Surrogate-model predictions

[estimated hybrid DFT (HSE06)] TiO2 [I41/amd], Br migration by the interstitial mechanism, anatase, charge +3: migration barrier = 1.36 eV
[estimated DFT (r2SCAN)] zinc-blende ZnS [F-43m, #216], cobalt hopping between interstitial positions, 1- charge state: migration barrier = 0.77 eV